Zn impurity in Rh at T = 700 K | ML-r2SCAN meta-GGA | ΔG_seg at grain boundaries -0.24 eV
Be in Cu at 650 K | ML-r2SCAN meta-GGA | ΔG_seg at grain boundaries -0.40 eV
Br impurity in HCP Co at T = 600 K | ML-r2SCAN meta-GGA | ΔG_seg at grain boundaries -1.11 eV
Tc impurity in Mo at T = 850 K | ML-r2SCAN meta-GGA | ΔG_seg at grain boundaries -0.34 eV
Ir impurity in Au at T = 800 K | ML-r2SCAN meta-GGA | ΔG_seg at grain boundaries -0.06 eV
Fe impurity in Pt at T = 900 K | ML-r2SCAN meta-GGA | ΔG_seg at grain boundaries 0.09 eV
Rh impurity in Ni at T = 500 K | ML-r2SCAN meta-GGA | ΔG_seg at grain boundaries -0.26 eV
Tl impurity in Pd at T = 600 K | ML-r2SCAN meta-GGA | ΔG_seg at grain boundaries -0.27 eV
Ba in Ti at 600 K | ML-r2SCAN meta-GGA | ΔG_seg at grain boundaries -0.61 eV
S impurity in Ni at T = 400 K | ML-r2SCAN meta-GGA | ΔG_seg at grain boundaries -1.29 eV
C impurity in Ru at T = 450 K | ML-r2SCAN meta-GGA | ΔG_seg at grain boundaries -1.09 eV
V impurity in HCP Co at T = 600 K | ML-r2SCAN meta-GGA | ΔG_seg at grain boundaries -0.16 eV